Surrogate-model predictions

Compound & Theory & Work of separation W_sep [J/m^2] \\
\hline
antiperovskite Ti3AlN(100)/cubic Cu3Au(110) & ML-estimated r²SCAN+rVV10 & 3.08 \\
Fd-3m C(111) on Pnma Ca3SiO(001) & ML-estimated r²SCAN+rVV10 & 1.8 \\